Estimated by a model fitted to DFT

The Ca_Hf-Ni_Hf pair in monoclinic HfO2 was studied in ML-predicted HSE06 (remark: shallow levels aren't counted), where its -2/-3 thermodynamic level (from VBM) equals 2.14 eV.